README: all listed values are machine-learned estimates of what the stated method would give and should not be cited as calculations or measurements. Some random noise has been added.

For reference, the surrogate r2SCAN meta-GGA segregation energy (negative when the best interface site is more stable than a site inside the semiconductor) for As at a site normally held by Si placed at the HfH2-on-Si(111) interface (remark: an idealized interface) is -0.96 eV.
Our surrogate r²SCAN+rVV10 estimate of the work of separation (relaxed, with the impurity staying on whichever surface gives the lower energy) for zabuyelite-type Li2CO3(001) coated with Ir(001), with a sheet density of 6.8e14 C atoms per cm² at the boundary (remark: this method failed a lab check: a work of adhesion's change between two substrates) is 0.4 J/m².
What does surrogate HSE06 hybrid DFT give for the binding energy (positive if they attract) (between neutral defects) of the complex formed by an interstitial Ti atom and S substituting for O (Tiᵢ–S(O)) in wurtzite ZnO? about -0.6 eV.
This section concerns one Sb atom in place of a host Ge atom at the interface of Ge(111) with an overlayer of Ca5Si3 (relaxed from COD 1525743) (remark: an idealized interface), whose dopant segregation energy (best interface site relative to the semiconductor interior, negative if the interface is preferred) in surrogate r2SCAN meta-GGA is -1.3 eV.
If you need the E_bind (positive if bound) for neutral pair from neutral constituents for the (In_Sn + Ba_Sn) complex in α-SnO (No. 129), surrogate HSE06 hybrid DFT gives 0.2 eV.
The surrogate HSE06 hybrid DFT number for the pairing energy for neutral defects (positive if bound) of V_F-Crᵢ in fluorite calcium fluoride is about 1.2 eV.
Next is the Bi-on-S substitution immediately neighbouring the F_S substitutional defect in single-layer MoS2, where surrogate HSE06 hybrid DFT puts the pair binding strength (energy by which the neutral pair lies below its separate neutral constituents) at 1.66 eV.
For the Si_Ge substitutional defect at the interface that Ge(100) forms with a-SiO2 (remark: an idealized interface; a learned potential made the glass), the surrogate r2SCAN meta-GGA segregation energy (final minus initial energy as the dopant leaves the semiconductor interior for the best interface site) is -1.86 eV.
In this work, the segregation energy (negative when the best interface site is more stable than a site inside the semiconductor) for an extra Ti atom between lattice sites sitting between the Zr film and the Ge(111) surface (remark: an idealized interface) at the surrogate r2SCAN meta-GGA level is about -3.0 eV.
We report the surrogate HSE06 hybrid DFT binding energy (positive if they attract) (between neutral defects) for the Fe_Si–Pt_i pair in zinc blende Si0.5Ge0.5 (F-43m, #216, an ordered alloy) as about 1.67 eV.
Note on the (La_Zr + Nbᵢ) complex in zircon-type ZrSiO₄: binding energy for neutral defects (> 0 is attractive) with surrogate HSE06 hybrid DFT is 5.6 eV.
